At the ML-r2SCAN+rVV10 level, O$_4$PbS in P$\bar{1}$ shows a highest longitudinal phonon frequency at gamma of 1226 cm-1.
At the ML-r²SCAN level, CaNb6Cd2O18 in P4/m shows a highest longitudinal phonon frequency at gamma of 860 cm-1.
At the ML-r²SCAN level, Cr$_2$Se$_4$V in C2/m shows a highest longitudinal phonon frequency at gamma of 295 cm-1.
At the ML-r2SCAN+rVV10 level, Ba$_5$O$_{12}$S$_3$Sr$_{10}$ in P1 shows a highest longitudinal phonon frequency at gamma of 473 cm-1.
According to ML-r²SCAN, Li$_3$O$_4$P in P2/c has a highest longitudinal phonon frequency at gamma of 1155 cm-1.
At the ML-r2SCAN+U+rVV10 level, Al$_2$Br$_8$Hf in C2/c shows a highest longitudinal phonon frequency at gamma of 436 cm-1.
According to ML-r2SCAN+rVV10, Ba$_5$O$_{16}$SSe$_3$Sr$_{15}$ in Immm has a highest longitudinal phonon frequency at gamma of 482 cm-1.
At the ML-r²SCAN level, HfInLiO$_4$ in Pnma shows a highest longitudinal phonon frequency at gamma of 759 cm-1.
According to ML-r²SCAN, Ba$_2$O$_8$P$_2$Zn in Cc has a highest longitudinal phonon frequency at gamma of 1147 cm-1.
At the ML-r²SCAN level, Ra2TeSe in R-3m shows a highest longitudinal phonon frequency at gamma of 143 cm-1.
According to ML-r²SCAN, Tl2Ba2GeSe5 in P-1 has a highest longitudinal phonon frequency at gamma of 288 cm-1.
At the ML-r2SCAN+rVV10 level, CsCdBr3 in P2 shows a highest longitudinal phonon frequency at gamma of 196 cm-1.
According to ML-r²SCAN, Ca$_4$O$_9$Ta$_2$ in P2$_1$/c has a highest longitudinal phonon frequency at gamma of 827 cm-1.
At the ML-r2SCAN+U level, Cu$_2$Ge$_3$O$_8$ in C2/m shows a highest longitudinal phonon frequency at gamma of 745 cm-1.
At the ML-r²SCAN level, B$_2$CrO$_2$Se$_2$ in P$\bar{1}$ shows a highest longitudinal phonon frequency at gamma of 1479 cm-1.
According to ML-r²SCAN, Mg2SiGeAs4 in C2 has a highest longitudinal phonon frequency at gamma of 401 cm-1.
According to ML-r2SCAN+U, Co2Sc2O7 in I41/a has a highest longitudinal phonon frequency at gamma of 738 cm-1.
At the ML-r²SCAN level, BaGe$_2$O$_8$SrZn$_2$ in P6$_3$ shows a highest longitudinal phonon frequency at gamma of 833 cm-1.
According to ML-r²SCAN, BaCaTe$_2$ in Cccm has a highest longitudinal phonon frequency at gamma of 209 cm-1.
At the ML-r2SCAN+rVV10 level, K4CaLa2Br14 in P-3 shows a highest longitudinal phonon frequency at gamma of 240 cm-1.
At the ML-r2SCAN+U level, CoO$_4$Te in I4$_1$22 shows a highest longitudinal phonon frequency at gamma of 797 cm-1.
According to ML-r²SCAN, CrO$_3$Sc in P2$_1$/c has a highest longitudinal phonon frequency at gamma of 747 cm-1.
At the ML-r2SCAN+rVV10 level, CrO$_6$Te in P2$_1$ shows a highest longitudinal phonon frequency at gamma of 993 cm-1.
According to ML-r²SCAN, Cr$_2$K$_2$O$_7$ in P$\bar{1}$ has a highest longitudinal phonon frequency at gamma of 1067 cm-1.
At the ML-r2SCAN+U level, NiO$_4$W in Imma shows a highest longitudinal phonon frequency at gamma of 988 cm-1.
According to ML-r²SCAN, Ba$_2$F$_5$Rb in C2 has a highest longitudinal phonon frequency at gamma of 359 cm-1.
At the ML-r²SCAN level, CoGa$_2$Mn$_2$O$_8$W in Imma shows a highest longitudinal phonon frequency at gamma of 737 cm-1.
At the ML-r²SCAN level, Ba3In2N4 in Pnna shows a highest longitudinal phonon frequency at gamma of 573 cm-1.
According to ML-r2SCAN+rVV10, K1 Rb2 Se4 V1 in Fddd has a highest longitudinal phonon frequency at gamma of 396 cm-1.
At the ML-r2SCAN+rVV10 level, Ca$_5$CdDy$_6$Se$_6$Te$_9$ in C2/m shows a highest longitudinal phonon frequency at gamma of 235 cm-1.
According to ML-r²SCAN, AcO$_3$Pr in Pnma has a highest longitudinal phonon frequency at gamma of 563 cm-1.
At the ML-r²SCAN level, O$_9$Sr$_3$Te$_2$ in R$\bar{3}$c shows a highest longitudinal phonon frequency at gamma of 770 cm-1.